{"compound": "Ag3AlGa2S6", "space_group": "I-4", "system": "Ga vacancy, in the growth that favours it most", "method": "ML-r2SCAN+rVV10 with HSE06 band edges", "remark": "further charges may be stable", "formation energy at the VBM for charge state 0 [eV]": 2.50}
{"compound": "ScSb3S6", "space_group": "R-3m", "system": "Sb vacancy, in the growth that favours it most", "method": "ML-r2SCAN+rVV10 with HSE06 band edges", "remark": "further charges may be stable", "formation energy at the VBM for charge state 0 [eV]": 1.55}
{"compound": "Y₄Sc₂Al₂S₃O₉", "space_group": "C2/c", "system": "vacant Sc site, in the growth that favours it most", "method": "ML-r2SCAN with HSE06 band edges", "remark": "further charges may be stable", "formation energy at the VBM for charge state 0 [eV]": 4.88}
{"compound": "Zr₂N₂Se", "space_group": "P6₃/mmc", "system": "Sc dopant on a Zr site, in the growth that favours it most", "method": "ML-r2SCAN with HSE06 band edges", "remark": "further charges may be stable", "formation energy at the VBM for charge state 0 [eV]": 1.24}
{"compound": "CaYCuSSe2", "space_group": "Cmcm", "system": "Al on Ca's site, in the growth that favours it most", "method": "ML-r2SCAN+rVV10 with HSE06 band edges", "remark": "further charges may be stable", "formation energy at the VBM for charge state 0 [eV]": 2.22}
{"compound": "CdGeAs₂", "space_group": "I-42d", "system": "Ga dopant on an As site, in the growth that favours it most", "method": "ML-r2SCAN+rVV10 with HSE06 band edges", "remark": "further charges may be stable", "formation energy at the VBM for charge state 0 [eV]": 1.71}
{"compound": "CdAs₂", "space_group": "I4₁22", "system": "O dopant on an As site, in the growth that favours it most", "method": "ML-r2SCAN+rVV10 with HSE06 band edges", "remark": "further charges may be stable", "formation energy at the VBM for charge state 0 [eV]": 2.02}
{"compound": "K₃Ag₃As₂", "space_group": "R-3m", "system": "O dopant on an As site, in the growth that favours it most", "method": "ML-r2SCAN+rVV10 with HSE06 band edges", "remark": "further charges may be stable", "formation energy at the VBM for charge state 0 [eV]": 2.44}
{"compound": "HgTaO₃F", "space_group": "P2₁/c", "system": "Hg self-interstitial, in the growth that favours it most", "method": "ML-r2SCAN+rVV10 with HSE06 band edges", "remark": "further charges may be stable", "formation energy at the VBM for charge state 0 [eV]": 2.91}
{"compound": "LaBi₂O₄I", "space_group": "P4/mmm", "system": "vacant O site, in the growth that favours it most", "method": "ML-r2SCAN with HSE06 band edges", "remark": "further charges may be stable", "formation energy at the VBM for charge state 0 [eV]": 1.53}
{"compound": "KCdSb", "space_group": "P4/nmm", "system": "Li on Cd's site, in the growth that favours it most", "method": "ML-r2SCAN+rVV10 with HSE06 band edges", "remark": "further charges may be stable", "formation energy at the VBM for charge state 0 [eV]": 0.06}
{"compound": "Mn₄BeS₅", "space_group": "I-4", "system": "vanadium dopant on a Mn site, in the growth that favours it most", "method": "ML-r2SCAN with HSE06 band edges", "remark": "further charges may be stable", "formation energy at the VBM for charge state 0 [eV]": 1.30}
{"compound": "InS", "space_group": "Pnnm", "system": "N dopant on a S site, in the growth that favours it most", "method": "ML-r2SCAN with HSE06 band edges", "remark": "further charges may be stable", "formation energy at the VBM for charge state 0 [eV]": 2.76}
{"compound": "Ca₂ZnSb₂", "space_group": "Ibam", "system": "Al dopant on a Zn site, in the growth that favours it most", "method": "ML-r2SCAN+rVV10 with HSE06 band edges", "remark": "further charges may be stable", "formation energy at the VBM for charge state 0 [eV]": 0.58}
{"compound": "CdInSbTe", "space_group": "R3m", "system": "interstitial H atom, in the growth that favours it most", "method": "ML-r2SCAN+rVV10 with HSE06 band edges", "remark": "further charges may be stable", "formation energy at the VBM for charge state 0 [eV]": 1.87}
{"compound": "Ag₂CaSiSe₄", "space_group": "I-4", "system": "Si-on-Ca antisite defect, in the growth that favours it most", "method": "ML-r2SCAN with HSE06 band edges", "remark": "further charges may be stable", "formation energy at the VBM for charge state 0 [eV]": 1.34}